Rough figures, taken from calculations and perturbed at random.

Note on substitutional Ga on Si site 1 (2 Ti and 4 Si neighbors) in the film of the amorphous Ti0.50Si0.50/Si contact (sample 6): n-SBH change with approximate HSE06 (Ansatz, unrelaxed, k points: 2) is about 0.10 eV.
The short answer is that the approximate r2SCAN (VASP, relaxed) n-SBH change for Ga for Si in plane 3 (site 1, with 4 Si as neighbours) at a contact of amorphous Ti0.50Si0.50 on Si, sample 1 is 0.2 eV.
With approximate r2SCAN (VASP, unrelaxed), the n-SBH change for phosphorus incorporated on the silicon site surrounded by 3 Ti, 2 Ge and 1 Si (plane 1, site 1) in sample 3 of Si0.5Ge0.5 contacted with amorphous Ti0.62(Si,Ge)0.38 is about -0.16 eV.
The short answer is that the approximate r2SCAN (VASP, relaxed) n-SBH change for C substituting for Ge on the film side of the interface between Si0.5Ge0.5 and amorphous Ti0.50(Si,Ge)0.50 (sample 17, site 1, coordinated by 3 Ge and 1 Si) is about -0.1 eV.
In this work, the n-SBH change for wide sample 3 of the contact of amorphous Ti0.50(Si,Ge)0.50 on Si0.5Ge0.5 with Ge replaced by Ga at plane 5, site 5 (3 Ge and 1 Si neighbours) at the approximate HSE06 + SOC level is 0.45 eV.
Applied to B for Ge in the film (site 11, with 5 Ni and 2 Ge as neighbours) at a contact of amorphous Ni0.50Ge0.50 on Ge, sample 2, approximate HSE06 + SOC gives the n-SBH change as about 0.07 eV.
In the approximate HSE06 + SOC description of substitutional B on Si site 7 (6 Ti and 2 Si neighbors) in the film of the amorphous Ti0.50Si0.50/Si contact (sample 8), the n-SBH change is -0.08 eV.
